| crystal | space group | case | functional | remark | result |
|---|---|---|---|---|---|
| interface between Hf5Ge3 and InP(001) | - | - | ML-r2SCAN with HSE06 band edges | this method failed a lab check | electron barrier height 0.40 eV |
| melt-quenched amorphous 56.1ZnO-17In2O3-22.2SiO2-4.7MgO (mol%) | - | - | ML-r²SCAN | a learned potential made the glass | static k value 11.9 |
| MgHgGe2P4 | C2, No. 5 | V_{Ge} | ML-r2SCAN with HSE06 band edges | further charges may be stable | transition level ε(0/−1) measured from the VBM 1.54 eV |
| Cs3MgH5(101) surface | I4/mcm, No. 140 | from the bulk band edges | ML-HSE | - | E_vac − E_VBM 4.17 eV |
| HfSnO4 | P2/c, No. 13 | V_{Sn}, Δμ at the growth limit of lowest defect ΔH_f | ML-r2SCAN with HSE06 band edges | further charges may be stable | formation energy ΔE_f with the Fermi level at the center of the bandgap 5.88 eV |
| Cu3Au(111) deposited on rock salt-type NaF(110) | - | - | ML-r2SCAN+rVV10 with HSE06 band edges | - | electron barrier height 3.74 eV |
| InxAl1−xP (x = 0.875)/AlxGa1−xSb (x = 0.0625) heterojunction grown on GaSb(001) | - | - | ML-HSE06 + SOC | this method failed a lab check | conduction band offset ΔE_c (positive if lower in the first layer) 0.36 eV |
| melt-quenched amorphous Ta43Y18S39 | - | - | ML-r2SCAN+D3 | a learned potential made the glass | formation energy -1.84 eV/atom |
| interface between K and O-terminated diamond(111) | - | - | ML-r2SCAN with HSE06 band edges | this method failed a lab check | electron barrier height 4.08 eV |
| GaSbO3 | Cc | - | ML-HSE | - | predicted E_gap 3.82 eV |
| melt-quenched amorphous Si18Ge16Te66 | - | - | ML-r2SCAN+rVV10 | a learned potential made the glass | dens. 4.82 g/cm^3 |
| Ta2NiS4 | P-3m1, No. 164 | V_{Ta}×, under tantalum-rich conditions | ML-r²SCAN | - | formation energy 4.10 eV |